Machine-learning estimates, not calculations

With surrogate HSE06, we obtain for the Se-on-O substitution directly beside an interstitial F atom in α-Al2O3 [R-3c] an association energy for Se_O(+2) + F_i(0) → Se_O–F_i(+2) of 1.86 eV.

Calculations on a single Ga vacancy and one La atom in place of a host Ga atom on neighbouring sites in wurtzite GaN with ML-predicted HSE06 (remark: shallow levels aren't counted) yield a CBM-referenced depth of ε(-1/-2) of 1.22 eV.

With ML-predicted r2SCAN, we obtain for K_int(+1) in ZrO2 [P42/nmc] (tetragonal) an energy barrier for diffusion (excluding formation) of 1.61 eV.

With ML-r2SCAN, we obtain for the interstitial N atom [+3] in BeO (wurtzite) a diffusion barrier of 2.36 eV.

With estimated HSE06, we obtain for Al on Hf's site next to interstitial Ni in polar orthorhombic HfO2 [Pca21] an energy released by the reaction Al_Hf(-1) + Ni_i(+1) → Al_Hf–Ni_i(0) of 1.05 eV.

Calculations on the Ti_In-Be_i pair in zinc-blende InP [F-43m] with ML-estimated HSE06 yield a binding energy (positive if they attract) (Fermi level at the valence band's top) of -0.57 eV.

With surrogate r2SCAN, we obtain for the +1 state of the interstitial Br atom in zinc-blende BAs a diffusion barrier of 1.77 eV.

Calculations on a Sr_Hf substitution next to a V_Hf vacancy in Hf0.5Zr0.5O2 in hafnia's polar orthorhombic form, with Hf and Zr in alternate (001) planes with ML-predicted HSE06 yield a pair binding energy at total charge 0 of 1.74 eV.